Machine-learning estimates, not calculations

surrogate HSE06 predicts that interstitial O with the Cu_Zr substitutional defect as its nearest neighbour in HfZrO4 (Pc) (an ordered alloy) has a binding energy (positive if they attract) (Cu_Zr(-1) + O_i(0) → Cu_Zr–O_i(-1)) of 1.12 eV.

ML-estimated HSE06 predicts that one C atom in place of a host N atom and substitutional K on the Si site on neighbouring sites in β-Si3N4 has a binding energy (positive if they attract) (Fermi level at the valence band's top) of 2.6 eV.

ML-estimated HSE06 gives the Ti-on-Ge substitution adjacent to a single Ge vacancy in diamond-cubic Ge (remark: shallow levels aren't counted) a thermodynamic 0/-1 level above the valence band of 0.07 eV.

ML-r2SCAN predicts that the Cd interstitial, q = +2 in SiC (3C) has a rate-limiting migration barrier of 1.9 eV.

estimated HSE06 gives a Mn atom at an interstitial site beside a P_Mg substitution in MgO (Fm-3m) a binding energy for P_Mg(+3) + Mn_i(+2) → P_Mg–Mn_i(+5) of -1.31 eV.

ML-estimated HSE06 gives Al on Ga's site next to Cu on Ga's site in beta-Ga2O3 (remark: shallow levels aren't counted) a ε(0/-1) − E_V of 1.74 eV.

ML-predicted HSE06 predicts that the Lu_Hf-Sr_Hf pair in polar orthorhombic HfO2 has a fixed-charge binding energy (q = +1) of 0.41 eV.

ML-estimated HSE06 predicts that substitutional O on the S site and one Ga atom in place of a host Mo atom side by side in bulk 2H-MoS2 has a binding energy, neutral complex from neutral partners of 0.31 eV.

estimated DFT-HSE06 gives Ta on Zr's site next to interstitial vanadium (V, which isn't a vacancy) in monoclinic ZrO2 (P21/c) (remark: shallow levels aren't counted) a transition level ε(3+/2+) measured from the VBM of 2.94 eV.

ML-estimated HSE06 predicts that the 1NN complex of a single Mg atom replacing Al with the Fe_Al substitutional defect in wurtzite AlN has a binding energy of the pair in charge state -1 of 0.08 eV.

surrogate r2SCAN gives P on interstitial sites carrying total charge +5 in Y2O3 (Ia-3) (bixbyite) a kinetic barrier to long-range diffusion of 2.67 eV.

ML-HSE06 gives the 1NN complex of Zr occupying one Be site with one Zn atom in place of a host Be atom in wurtzite BeO (P63mc) (remark: shallow levels aren't counted) a +1/0 charge-state transition energy above the VBM of 6.02 eV.

ML-HSE06 gives the Y-on-In substitution directly beside one Al atom in place of a host Ga atom in CuAu-I ordered InGaAs2 (an ordered alloy) an association energy for Al_Ga(0) + Y_In(0) → Al_Ga–Y_In(0) of -0.06 eV.

estimated r2SCAN predicts that Si(i) in charge state +2 in TiO2 (rutile) has a migration barrier of 1.03 eV.

estimated HSE06 predicts that Al on O's site next to Re on Al's site in θ-Al2O3 has a binding energy, neutral complex from neutral partners of 2.55 eV.

ML-HSE06 gives a nearest-neighbor pair of Sr replacing a Ga atom and N replacing an As atom in zinc-blende GaAs a reaction energy gain for N_As(0) + Sr_Ga(0) → N_As–Sr_Ga(0) of 0.96 eV.